Estimated by a model fitted to DFT

- alpha-aluminium oxide (R-3c, rhombohedral), Li_Al–C_O pair: ML-predicted HSE06 complex binding energy (positive = bound) for neutral pair from neutral constituents 5.65 eV
- bixbyite indium sesquioxide, O_i–Li_In pair: ML-HSE06 complex binding energy (positive = bound) for Li_In^× + O_i^• → (Li_In–O_i)^• 2.18 eV
- gallium(III) antimonide, Si_Ga–Na_Ga pair: surrogate HSE06 complex binding energy (positive = bound) for Na_Ga′′ + Si_Ga^• → (Na_Ga–Si_Ga)′ 0.55 eV
- C (Fd-3m), Pd on C's site next to Sn on C's site: estimated HSE06 complex binding energy (positive = bound) for Pd_C^× + Sn_C^× → (Pd_C–Sn_C)^× 0.82 eV
- zinc monoxide, P_Zn–As_Zn pair: ML-HSE06 complex binding energy (positive = bound) for As_Zn^• + P_Zn^• → (As_Zn–P_Zn)^•• 0.02 eV
- wurtzite beryllium monoxide, Zr_Be–Zn_Be pair: ML-HSE06 complex binding energy (positive = bound) for Zn_Be^× + Zr_Be^•• → (Zn_Be–Zr_Be)^•• 0.08 eV
- cubic scandium(III) oxide (Ia-3, cubic), N_i–Cl_O pair: ML-estimated HSE06 complex binding energy (positive = bound) for Cl_O^• + N_i′ → (Cl_O–N_i)^× 0.55 eV
- monoclinic HfO2 (P21/c), vacancy of Hf next to interstitial O: ML-HSE06 complex binding energy (positive = bound) for neutral pair from neutral constituents 1.94 eV
- rutile titanium(IV) oxide (P4_2/mnm, tetragonal), F_O–As_Ti pair: estimated HSE06 complex binding energy (positive = bound) for As_Ti^• + F_O^• → (As_Ti–F_O)^•• 0.02 eV
- gallium mononitride, Ga_i–Se_N pair: estimated HSE06 complex binding energy (positive = bound) for Se_N^• + Ga_i^• → (Se_N–Ga_i)^•• -0.32 eV
- monoclinic zirconium oxide (P2_1/c, monoclinic), O_i–N_O pair: estimated HSE06 complex binding energy (positive = bound) for neutral pair from neutral constituents 1.33 eV
- β-gallia, Cu_i–Cu_Ga pair: ML-predicted HSE06 complex binding energy (positive = bound) for Cu_Ga′′ + Cu_i^• → (Cu_Ga–Cu_i)′ 1.58 eV
- ordered Hf0.5Zr0.5O2 (Pc, monoclinic), Na_i–Fe_i pair, chemically ordered alloy: ML-estimated HSE06 complex binding energy (positive = bound) for Fe_i^••• + Na_i^• → (Fe_i–Na_i)^•••• -0.34 eV
- zinc-blende GaAs (F-43m), F on As's site next to Si on Ga's site: surrogate HSE06 complex binding energy (positive = bound) for Fermi energy at the conduction band edge 1.28 eV
- elemental silicon, Pt_Si–Hf_Si pair: ML-HSE06 complex binding energy (positive = bound) for Hf_Si^× + Pt_Si′ → (Hf_Si–Pt_Si)′ 0.51 eV
- alpha-quartz SiO2 (P3221), Mg on Si's site next to a vacancy of Si: ML-predicted HSE06 complex binding energy (positive = bound) for Mg_Si^• + V_Si^× → (Mg_Si–V_Si)^• 3.46 eV